Approximate values from a learned model for possibly hypothetical materials

| Crystal | Symmetry | Case | Method | Remark | Result |
|---|---|---|---|---|---|
| YCu2 on AlSb(001) | - | - | ML-r2SCAN with HSE06 band edges | this method failed a lab check | E$_{c}$ − E$_{F}$ at the interface 0.6 eV |
| double-layer GaSiTe$_{3}$ | - | - | ML-r2SCAN+rVV10 | this method failed a lab check | energy per unit area required to separate the layers 0.27 J/m^2 |
| orthorhombic scandium titanium phosphide (ScTi$_{2}$P) | No. 65 | (110) facet | ML-r2SCAN | - | γ$_{surf}$ 1.8 J/m^2 |
| Sn(100) on top of Nb$_{2}$C(0001) | - | - | ML-r2SCAN+rVV10 | this method failed a lab check | reversible work per unit area to separate the interface into two free surfaces 3.3 J/m^2 |
| tetragonal gold molybdenum sulfide (Au$_{2}$MoS$_{6}$) | No. 142 | - | ML-r2SCAN | without LO-TO splitting | highest-frequency Γ mode without LO–TO splitting 479 cm-1 |
| LaInO$_{3}$/PbTiO$_{3}$ heterojunction, coherently strained to (001)-oriented CaTiO$_{3}$ | - | - | an ML model of a dielectric-dependent hybrid+SOC | this method failed a lab check | VBM of LaInO$_{3}$ relative to PbTiO$_{3}$ -0.9 eV |
| glassy 46Y$_{2}$O$_{3}$-39Bi$_{2}$O$_{3}$-15Ga$_{2}$O$_{3}$ (mol%) | - | - | ML-r2SCAN | a learned potential made the glass | total dielectric constant (electronic + ionic) 20 |
| Nb$_{3}$Sn/ZnO(000-1) metal-semiconductor junction | - | - | ML-r2SCAN | - | specific interfacial energy -1.5 J/m^2 |
| monoclinic S1 Se2 Ti3 Zr1 | No. 11 | - | ML-r2SCAN | - | bulk modulus K 109 GPa |
| orthorhombic Ac2 S2 Te1 | No. 57 | - | ML-HSE06 | - | static relative permittivity 17 |
| orthorhombic La-Ni compound La$_{2}$Ni$_{3}$ | No. 64 | - | ML-r2SCAN | without LO-TO splitting | highest-frequency Γ mode without LO–TO splitting 208 cm-1 |
| GaGe8As | R3m | - | ML-rev-vdW-DF2 | - | estimated VBM–CBM gap 0.0 eV |
| tetragonal Ta-Ni-Ir compound Ta$_{5}$NiIr$_{4}$ | No. 123 | - | ML-r2SCAN | - | bulk modulus K 281 GPa |
| monoclinic Ga5 In1 S3 Te5 | No. 12 | - | ML-r2SCAN+rVV10 | - | bulk modulus K 22 GPa |
| cubic Mg-Cu-Sn-Ir compound Mg$_{4}$Cu$_{3}$Sn$_{3}$Ir$_{6}$ | No. 221 | - | ML-r2SCAN | - | orientation-averaged linear expansion coefficient α(300 K) 12 ppm/K |
| Cd3SeS2 | Fdd2 | Se on Cd's site | ML-DD-RSH-CAM | further charges may be stable | (0/-) thermodynamic transition level above the valence band edge 2.2 eV |
| tetragonal lithium magnesium beryllium phosphide (Li$_{3}$MgBe$_{2}$P$_{3}$) | No. 107 | neutral vacant P site, P-rich | ML-r2SCAN | - | defect formation enthalpy ΔH$_{f}$ 3.7 eV |
| rhombohedral Cu4 Fe1 Pt1 Si4 Sm2 | No. 146 | - | ML-r2SCAN | - | bare plasma frequency ω$_{pl}$ 2.4 eV |
| glassy 69.1SiO$_{2}$-13.6Al$_{2}$O$_{3}$-9.9La$_{2}$O$_{3}$-7.4SrO (mol%) | - | - | ML-r2SCAN | a learned potential made the glass | estimated E$_{g}$ including tail states 4.4 eV |
| amorphous Be0.6Nd0.4O1.03N0.11 on SiGe | - | - | ML-r2SCAN with hybrid band edges | a learned potential made the glass; this method failed a lab check; 4f levels left out | CBM of Be$_{0.6}$Nd$_{0.4}$O$_{1.03}$N$_{0.11}$ relative to SiGe 2.3 eV |
| monoclinic C$_{13}$H$_{12}$O$_{5}$ | No. 4 | - | ML-r2SCAN | - | estimated VBM–CBM gap 3.3 eV |
| triclinic As4 Ga4 Hg1 Se1 (2-12) surface | No. 1 | - | ML-r2SCAN+rVV10 | - | γ$_{surf}$ 0.7 J/m^2 |
| HoZr5C3N3 | Pmmm | - | ML-r2SCAN | 4f levels left out | estimated VBM–CBM gap 0.0 eV |
| amorphous Si72Y21Al7 oxynitride with 60% N | - | - | ML-r2SCAN+rVV10 | a learned potential made the glass | material density 3.5 g/cm^3 |
| monoclinic Ag3 S2 Sb1 Te2 | No. 5 | - | ML-r2SCAN+rVV10 | - | CBM effective mass 0.16 m0 |
| tetragonal Cr-Rh-Zn compound CrRh$_{6}$Zn | No. 123 | - | ML-r2SCAN | - | estimated VBM–CBM gap 0.0 eV |
| rhombohedral thorium tungsten antimonide (ThW$_{6}$Sb$_{8}$) | No. 148 | neutral vacant Sb site, Sb-rich | ML-r2SCAN+rVV10 | - | defect formation enthalpy ΔH$_{f}$ 2.3 eV |
| amorphous N37Si20H43 at 2.968 g/cm³ | - | - | ML-r2SCAN+rVV10 | a learned potential made the glass | Young modulus 265 GPa |
| tetragonal Hg2 K4 Po1 Se1 | No. 141 | - | ML-r2SCAN | - | modulus of rigidity (G) 10 GPa |
| monoclinic barium zinc arsenide (Ba$_{2}$ZnAs$_{2}$) | No. 15 | Va$_\text{Zn}$ migration, ion charge: 2, path: the easiest | ML-HSE06 on a learned potential's paths | - | migration energy barrier 1.6 eV |
| monoclinic yttrium molybdenum aluminum carbide (Y$_{4}$Mo$_{2}$Al$_{3}$C$_{3}$) | No. 15 | - | ML-r2SCAN | - | ΔE$_{f}$ -0.4 eV atom⁻¹ |
| ZrNi2Ga on 4H-SiC(000-1) | - | - | ML-r2SCAN with HSE06 band edges | this method failed a lab check | E$_{c}$ − E$_{F}$ at the interface 1.3 eV |